Within ML-r2SCAN meta-GGA, tetragonal Au4Ti4C3 (No. 123) is found to have a shear modulus of 75 GPa.
A dilute solid solution of molybdenum in cubic Ir (No. 225) was studied in ML-r2SCAN meta-GGA, where its heat of solution from its element equals -1.18 eV.
Within ML-r2SCAN+U, a single C ↔ Th site swap in trigonal Th2COSe (No. 156) (charge: 0) is found to have an energy to exchange two nearby atoms of 9.35 eV.
The (01-12) surface of AlFe12Co4Ir3 (R-3) was studied in ML-DFT (PBEsol), where its surface energy equals 2.80 J/m2.
rhombohedral PtZnSr3O6 (No. 167) was studied in ML-HSE06 hybrid DFT, where its electronic permittivity equals 4.07.
Within ML-r2SCAN meta-GGA, cubic Sc4C3N (No. 221) is found to have a mean linear thermal expansion at 300 K of 7.8 ppm/K.
monoclinic Ca2B6O11 (No. 14) was studied in ML-r2SCAN meta-GGA (remark: without LO-TO splitting), where its top optical phonon equals 1496 cm-1.
Within ML-r2SCAN+rVV10, triclinic Mg2Sb3B4F25 (No. 1) is found to have a hole mass of 12.5 m_e.